# Surrogate-model predictions for real and hypothetical materials (not calculations)

cubic GaP(110) on an Al₃Ge(110) [P-4m2] [diamond structure (100)] substrate, fit 2
functional: ML-r2SCAN+rVV10 with HSE06 band edges
VBM of the film relative to the substrate: -0.13 eV

orthorhombic Sr₂Nb₂O₇(010) on a monoclinic Ta₂O₅(100) substrate
functional: ML-r2SCAN+rVV10 with HSE06 band edges
VBM of the film relative to the substrate: -0.21 eV

rhombohedral Sb₂Te₂Se(0001) on a rhombohedral KPrO₂(0001) substrate
functional: ML-r2SCAN+rVV10 with HSE06 band edges
remark: 4f levels left out
VBM of the film relative to the substrate: 0.16 eV

Fm-3m PbSe(110) on C2/m As2Te3(201)
functional: ML-r2SCAN+rVV10 with HSE06 band edges
VBM of the film relative to the substrate: 0.40 eV

cubic PtP₂(110) on a CsCl-type TlCl(110) substrate, fit 2
functional: ML-r2SCAN+rVV10 with HSE06 band edges
VBM of the film relative to the substrate: 1.04 eV

cubic CdS(110) on a cubic CuBr(110) substrate
functional: ML-r2SCAN+rVV10 with HSE06 band edges
VBM of the film relative to the substrate: -1.02 eV

cubic NaCl(100) on an orthorhombic Ca₃VN₃(010) substrate
functional: ML-r2SCAN+rVV10 with HSE06 band edges
VBM of the film relative to the substrate: -4.31 eV

Fm-3m NaI(100) on Fd-3m Mg2GeO4(110)
functional: ML-r2SCAN+rVV10 with HSE06 band edges
VBM of the film relative to the substrate: 1.64 eV

orthorhombic RbO(013) on an orthorhombic BaZnF₄(010) substrate
functional: ML-r2SCAN+rVV10 with HSE06 band edges
VBM of the film relative to the substrate: 5.32 eV

trigonal La₂O₂S(01-11) on an orthorhombic ScAlO₃(110) substrate
functional: ML-r2SCAN+rVV10 with HSE06 band edges
VBM of the film relative to the substrate: 1.35 eV

orthorhombic Ba₂PdF₆(100) on a rhombohedral Bi₂Te₃(0001) substrate
functional: ML-r2SCAN+rVV10 with HSE06 band edges
VBM of the film relative to the substrate: -2.25 eV

cubic In₂O₃(100) on a β-TeO₃(11-20) substrate
functional: ML-r2SCAN+rVV10 with HSE06 band edges
VBM of the film relative to the substrate: 1.26 eV

orthorhombic AlGaN₂(010) [wurtzite (10-10)] on a hexagonal Ba₄Ta₂O₉(10-10) substrate
functional: ML-r2SCAN+rVV10 with HSE06 band edges
VBM of the film relative to the substrate: 0.17 eV

orthorhombic Ca₂Si(001) on a cubic MgSe₂(100) substrate
functional: ML-r2SCAN+rVV10 with HSE06 band edges
VBM of the film relative to the substrate: 1.39 eV

wurtz-stannite Cu₂ZnSiS₄(010) on an orthorhombic LaCrO₃(100) substrate
functional: ML-r2SCAN+rVV10 with HSE06 band edges
VBM of the film relative to the substrate: 1.26 eV

Fm-3m ScN(100) on Pna21 LiB3O5(100)
functional: ML-r2SCAN+rVV10 with HSE06 band edges
VBM of the film relative to the substrate: 4.22 eV

ferroelectric orthorhombic ZrO₂(110) on a cubic SnTe(110) substrate
functional: ML-r2SCAN+rVV10 with HSE06 band edges
VBM of the film relative to the substrate: -4.08 eV

hexagonal BN(0001) on an orthorhombic SrCO₃(001) substrate, fit 3
functional: ML-r2SCAN+rVV10 with HSE06 band edges
VBM of the film relative to the substrate: -0.68 eV

cubic CoAl₂O₄(111) on a trigonal BaMg₂As₂(10-11) substrate
functional: ML-r2SCAN+rVV10 with HSE06 band edges
VBM of the film relative to the substrate: -2.09 eV

cubic NaCl(110) on an orthorhombic Ca₂Ge(100) substrate
functional: ML-r2SCAN+rVV10 with HSE06 band edges
VBM of the film relative to the substrate: -5.50 eV

Pnma SrZrO3(010) on P21/c ZrO2(110)
functional: ML-r2SCAN+rVV10 with HSE06 band edges
VBM of the film relative to the substrate: -0.02 eV

I-42d AgAlS2(101) on Cmcm AgCuS(010)
functional: ML-r2SCAN+rVV10 with HSE06 band edges
VBM of the film relative to the substrate: -1.00 eV

rhombohedral MoS₂(0001) on a trigonal SnS₂(0001) substrate
functional: ML-r2SCAN+rVV10 with HSE06 band edges
VBM of the film relative to the substrate: 1.58 eV

monoclinic HfS₃(001) on a cubic ZrOS(110) substrate
functional: ML-r2SCAN+rVV10 with HSE06 band edges
VBM of the film relative to the substrate: -0.15 eV

Fm-3m NaBr(100) on F-43m BN(100), fit 2
functional: ML-r2SCAN+rVV10 with HSE06 band edges
VBM of the film relative to the substrate: -1.21 eV

cubic SrS(100) on a tetragonal MgAs₄(103) substrate, fit 3
functional: ML-r2SCAN+rVV10 with HSE06 band edges
VBM of the film relative to the substrate: -1.31 eV

R3m GeTe(11-20) on P63mc ZnO(0001)A
functional: ML-r2SCAN+rVV10 with HSE06 band edges
VBM of the film relative to the substrate: 2.51 eV

cubic Lu₂Ti₂O₇(110) on a trirutile Bi₂MgO₆(110) substrate
functional: ML-r2SCAN+rVV10 with HSE06 band edges
VBM of the film relative to the substrate: 0.35 eV

cubic Bi₂Sn₂O₇(110) on a M-LiTa₃O₈(110) substrate
functional: ML-r2SCAN+rVV10 with HSE06 band edges
VBM of the film relative to the substrate: 0.94 eV

cubic BaO(100) on a cubic SrSe(100) substrate
functional: ML-r2SCAN+rVV10 with HSE06 band edges
VBM of the film relative to the substrate: -0.58 eV

Cmc21 Si2N2O(010) on I4/mmm Ca4As2O(101)
functional: ML-r2SCAN+rVV10 with HSE06 band edges
VBM of the film relative to the substrate: -2.54 eV

cubic BaSnO₃(110) on a trigonal Ge₂Sb₂Te₅(0001) substrate
functional: ML-r2SCAN+rVV10 with HSE06 band edges
VBM of the film relative to the substrate: -2.72 eV